According to ML-DFT (r2SCAN), the Tl/AlAs(001) contact has an interface energy of 0.83 J/m².
At the ML-DFT (r2SCAN) level, the Ag3Sn/GaP(001) contact shows an interface energy of 0.79 J/m².
At the ML-DFT (r2SCAN) level, the FeAl/GaP(110) contact shows an interface energy of 0.88 J/m².
According to ML-DFT (r2SCAN), ScP on InAs(001) has an interface energy of 0.63 J/m².
At the ML-DFT (r2SCAN) level, the VSn2/6H-SiC(0001) contact shows an interface energy of 1.60 J/m².
At the ML-DFT (r2SCAN) level, the PtSn2/CdSe(10-10) contact shows an interface energy of 0.65 J/m².
At the ML-DFT (r2SCAN) level, the Hf3Rh5/3C-SiC(001) contact shows an interface energy of 1.47 J/m².
At the ML-DFT (r2SCAN) level, Hf on H-terminated diamond(110) shows an interface energy of 1.06 J/m².
At the ML-DFT (r2SCAN) level, the HfW2/SiGe(110) contact shows an interface energy of 0.39 J/m².
According to ML-DFT (r2SCAN), the V2C/InAs(001) contact has an interface energy of 1.26 J/m².
According to ML-DFT (r2SCAN), the YNi3/Ga2AsSb(110) contact has an interface energy of -0.19 J/m².
According to ML-DFT (r2SCAN), the ScB2/InAlP2(001) contact has an interface energy of 0.60 J/m².